Estimated by a model fitted to DFT

The nickel–niobium complex (Ni_i–Nb_Hf) in monoclinic hafnium(IV) oxide was studied in ML-estimated HSE06 hybrid DFT (remark: shallow levels aren't counted), where its (-3/-2) thermodynamic transition level above the valence band edge equals 5.63 eV.